ML estimates for known or invented materials:

K<sub>3</sub>Na<sub>3</sub>Al<sub>4</sub>As<sub>6</sub> [P2<sub>1</sub>/m], As<sub>Al</sub> center by ML-r2SCAN+rVV10 with HSE06 band edges (remark: further charges may be stable) → transition level above valence band (+1/0) 0.44 eV
K2Cr2TiS6 [C2/m], S on Ti's site by ML-r2SCAN with HSE06 band edges (remark: further charges may be stable) → transition level above valence band (+1/0) 0.53 eV
Al2Cd2SbPS2 [R3m], Al on Cd's site by ML-r2SCAN+rVV10 with HSE06 band edges (remark: further charges may be stable) → transition level above valence band (+1/0) 0.97 eV
Pb<sub>3</sub>GeO<sub>5</sub> [P2<sub>1</sub>], H<sub>O</sub> center by ML-r2SCAN with HSE06 band edges (remark: further charges may be stable) → transition level above valence band (+1/0) 2.78 eV
ordered InSb<sub>0.25</sub>P<sub>0.75</sub> [P-43m], Sb<sub>i</sub> center by ML-HSE06 (remark: further charges may be stable) → transition level above valence band (+1/0) 0.69 eV
LiZrIrSn [F-43m], Sn<sub>Ir</sub> center by ML-DD-RSH-CAM (remark: further charges may be stable) → transition level above valence band (+1/0) 0.49 eV
ScNbO<sub>4</sub> [P2/c], W<sub>Nb</sub> center by ML-r2SCAN with HSE06 band edges (remark: further charges may be stable) → transition level above valence band (+1/0) 4.07 eV
Cu<sub>3</sub>GaAs<sub>2</sub>Se<sub>6</sub> [C2], Co<sub>Cu</sub> center by ML-r2SCAN with HSE06 band edges (remark: further charges may be stable) → transition level above valence band (+1/0) 0.45 eV